Estimates from a network trained on simulations for known or invented materials:

Calculations on the (001) surface of BiSc7Te12 (C2/m) with ML-r²SCAN+rVV10 yield a direction-averaged surface stress (tensile positive) of 0.0 N/m.